In place of calculations or measurements, all entries below give a machine-learned model's estimate of what the named method would yield. Some random noise has been added.

The table lists the ML-r2SCAN interfacial work of separation for the TiN(001)/NiSi2(110) (fluorite structure) junction incorporating 2.4 atoms/nm² of F (remark: not checked against measurements) as about 0.27 J/m².
Within the ML-HSE06 approximation, the neutral-interstitial binding energy for a single Nb interstitial added to a vacant site bordered by one Mg in substitutional positions in germanium takes the value about 2.4 eV.
The ML-r2SCAN value of the segregation energy (final minus initial energy as the dopant leaves the semiconductor interior for the best interface site) for a single Zn atom replacing Ge at the buried interface of amorphous Ho0.7Si0.3O1.41N0.16-covered Ge(001) (remark: an idealized interface; a learned potential made the glass) is 0.1 eV.
For Zn occupying one Ge site and the Cr-on-Ge substitution on neighbouring sites in SiGe (F-43m) (remark: all defects neutral), the ML-HSE06 pair binding energy is 0.1 eV.
The ML-r2SCAN+rVV10 value of the relaxed interfacial work of separation for W(110) on TaN(001) (rock salt structure) with 0.29 ML of Zr between them (remark: this method has passed no lab check, and failed one on pairs that react) is about 2.2 J/m².
What does ML-r2SCAN give for the work of separation of Al(111) bonded to B-ended aluminium diboride-type HfB2(0001) with 5.0e14 C atoms per square centimetre in between (remark: not checked against measurements)? 2.02 J/m2.
What does ML-r2SCAN+rVV10 give for the separation energy per unit area (after relaxation, impurity kept on the side that minimizes the energy) of Au(001) bonded to PtCoO2(01-12) (delafossite structure) with 0.20 ML of S in between (remark: this method has passed no lab check, and failed one on pairs that react)? 1.4 J/m2.
Applied to Cl on the P sublattice and Ge at a site normally held by Ga on neighbouring sites in zinc-blende GaP, ML-HSE06 gives the neutral-pair binding energy (positive when the pair is more stable than its separate neutral parts) as about 0.50 eV.
For TiN(001) deposited over Cl at a dose of 5.5e14 cm^-2 on V2C(110) (ζ-Fe2N structure) (remark: this method has passed no lab check, and failed one on pairs that react), we find the ML-r2SCAN+rVV10 relaxed separation work (lower of the values for leaving the impurity on the film or on the substrate) to be 0.5 J/m².
Within ML-r2SCAN, the dopant segregation energy for one Pd atom in an interstitial position at the interface of Ag on Ge(111) (remark: an idealized interface) comes to -0.8 eV.
Using ML-HSE06, we find that the pair binding strength (energy by which the neutral pair lies below its separate neutral constituents) for GaN (P63mc) containing a single Nb atom replacing Ga and the Ga monovacancy as nearest neighbours is about 3.7 eV.
In ML-r2SCAN, the relaxed separation work associated with SiO2(0001) (quartz structure) coated with Rh(001), with 12.6 S atoms per square nanometre at the boundary (remark: not checked against measurements) is 0.1 J/m2.
Estimated complex binding energy (sum of the two neutral formation energies minus that of the neutral pair) for the nearest-neighbour configuration of P substituting for Si and Pd at a site normally held by Ge in SiGe, ordered as zinc blende (the real alloy is random) (ML-HSE06): 1.7 eV.
Our ML-r2SCAN estimate of the segregation energy per dopant atom for an extra Pd atom between lattice sites at the buried interface of La-covered Si(001) (remark: an idealized interface) is about -1.4 eV.
The ML-r2SCAN data give the bulk-to-interface segregation energy for Sb substituting for Ge where amorphous SiO2 meets Ge(001) (remark: an idealized interface; a learned potential made the glass) as -0.1 eV.
With exchange and correlation described by ML-r2SCAN, the film-substrate work of separation (including relaxation, with the impurity remaining on the surface where it is more stable) for Na(110) on Sc2O3(110) (bixbyite structure) with 2.9e14 atoms/cm² of O trapped beneath the film (remark: not checked against measurements) is about 0.9 J/m².
Turning to the Hf_Ge substitutional defect and Bi occupying one Si site on neighbouring sites in SiGe (F-43m), the ML-HSE06 binding energy (neutral pair relative to its separate neutral parts, positive if bound) amounts to about 1.37 eV.
